Estimates, from a fitted model

ML-estimated band gap energy [eV]
Rb2NaDyCl6, 6.63
Sr2CdSb2, 0.90
Sr2DyZn0.06Ru0.94O6, 1.47
RbSr2Ta3O10, 3.76
CsSbS2O7.6Se0.4, 3.73
CsNbGeS5, 1.86
AgGeTe4Cu3, 0.52
CrIO4, 2.24